## largely disordered HfIr on an a-HfO2 substrate
ML-r2SCAN meta-GGA results
remark: a learned potential made the glass; this method failed a lab check
effective work function: 3.8 eV

## ML PdSe2 supported on Ag(111)
ML-r2SCAN+rVV10 results
unrelaxed work of separation: 1.0 J/m²

## UMg2Li3O6 in C2/m, #12, at 300 K
ML-r2SCAN+U results
isotopically pure lattice thermal conductivity: 5 W/(m K)

## Ge8Pd3RuO24 in P2/m, #10, temperature: 300
ML-r2SCAN meta-GGA results
mean lattice thermal conductivity with one isotope of each element at 300 K by the Boltzmann equation in r2SCAN: 30 W/(m K)

## Ti3Nb3Ge2Si in P-62m
ML-r2SCAN meta-GGA results
predicted band gap: 0.0 eV

## YGeO3 in P41212, #92, I replacing O
ML-r2SCAN with HSE06 band edges results
remark: further charges may be stable
transition level above valence band (+1/0): 3.1 eV

## ZnO(0001) covered by Mg2Y
ML-r2SCAN meta-GGA results
interface energy: -7.1 J/m²

## Ti3Ta4GeN12 in P63/mmc, #194, neutral N-site vacancy, N-rich
ML-r2SCAN meta-GGA results
formation energy: 0.2 eV

## amorphous Ti0.5Bi0.4Nb0.1O1.85
ML-r2SCAN+rVV10 results
remark: a learned potential made the glass
Young's modulus: 81 GPa

## Cmc21 Rb2S3(010) on P63/mmc WS2(0001)
ML-r2SCAN+rVV10 with HSE06 band edges results
valence offset (film less substrate): 0.5 eV

## ML MoSSe (S side down) supported on NbS2
ML-r2SCAN+rVV10 results
unrelaxed work of separation: 0.3 J/m²

## Bi3AsTe6 (0001) surface in R3m, #160, from the bulk band edges
ML-r2SCAN meta-GGA results
ionization potential: 5.0 eV

## amorphous Bi4Se70Te26
ML-r2SCAN+rVV10 results
remark: a learned potential made the glass
density: 4.9 g/cm³

## Si(110) covered by HfNi2Si2, with interfacial Ga
ML-r2SCAN with HSE06 band edges results
remark: this method failed a lab check
electron barrier: 0.5 eV

## amorphous Ag17Ge24Si9Te50
ML-r2SCAN with HSE06's shift results
remark: a learned potential made the glass; this method failed a lab check
predicted Tauc gap: 0.4 eV

## R-3m BaSiF6(10-10) on P21/m Bi2Ga4S9(001)
ML-r2SCAN+rVV10 with HSE06 band edges results
valence offset (film less substrate): -4.5 eV

## LuNi2Cu2Al in Cmmm, (201) surface
ML-r2SCAN meta-GGA results
work function: 4.1 eV

## Sn2Hf3C2 in R-3m, #166
ML-r2SCAN meta-GGA results
shear modulus: 78 GPa

## Ru2ZrPt (1 0 1) surface in P4/mmm, #123
ML-r2SCAN+rVV10 results
surface energy: 2.8 J/m2

## β-Al1.5In0.25Ga0.25O3/β-Al0.25In0.25Ga1.5O3 on β-Ga2O3(001)
an ML model of a dielectric-dependent hybrid + spin-orbit coupling results
remark: this method failed a lab check
hole barrier from the first layer into the second: -0.3 eV

## Al3UC3 (10-11) surface in P63/mmc, #194
an ML model of the study of adsorption in HSE06 (starting from r2SCAN's structures) results
adsorption energy of CO by HSE06: -1.6 eV

## PbMoO4 (lead molybdate) in P21/c, #14
ML-r2SCAN+U results
hole mass: 2.1 m_e

## amorphous Zr75Al18Hf7 oxynitride with 62% N
ML-r2SCAN+rVV10 results
remark: a learned potential made the glass
formation energy: -2.3 eV/atom

## ErZn19Cu3Sn2Ir15 in P3m1
ML-r2SCAN meta-GGA results
shear modulus: 64 GPa

## Na2OsO5 in P21/c, (10-2) surface, from the bulk band edges
ML-r2SCAN meta-GGA results
ionization potential: 6.3 eV

## Ca2Ta2O7(110)/La2O2Se(01-11)
ML-r2SCAN+rVV10 results
remark: this method failed a lab check
work of separation: 0.9 J/m²

## Bi4As2Se3 in P-3m1, #164, H in an interstitial position
an ML model of the study of a defect (r2SCAN+rVV10, against HSE06's band edges) results
remark: further charges may be stable
defect's formation energy in mid-gap, under the growth that favours it: 0.9 eV

## CdRbSbBr6 in P312, #149
ML-r2SCAN+rVV10 results
electron effective mass: 1.1 m_e

## Ti2ReSiB6Ru5 (0 1 0) surface in Imm2, #44
ML-r2SCAN meta-GGA results
surface energy: 2.3 J/m2

## F-43m GaAs(110) on P42/ncm AuBr(001)
ML-r2SCAN+rVV10 with HSE06 band edges results
valence offset (film less substrate): 0.7 eV

## β-Ga2O3(001) covered by LaSe
ML-r2SCAN with HSE06 band edges results
remark: this method failed a lab check
electron barrier: 0.0 eV

## SnAl4CdAs6 (1 1 0) surface in I-42d, #122
ML-r2SCAN meta-GGA results
ionization potential: 5.4 eV